Machine-learning estimates (not simulated directly)

With ML-r²SCAN, we obtain for CaAlSn in Cmcm a plasma frequency of 3.9 eV.
With ML-r2SCAN, quasi-harmonic to first order, we obtain for KNa4Ca4P4O16F in I-4 a mean linear thermal expansion at 300 K by r2SCAN of 17 10⁻⁶/K.
With ML-r²SCAN, we obtain for NaSrSnSe in F-43m a hole mass of 0.7 m_e.
With ML-r2SCAN+rVV10 with HSE06 band edges, we obtain for the Pm-3m VRh3(100)/P213 ZrOS(110) interface (remark: this method failed a lab check) an electron barrier of 1.0 eV.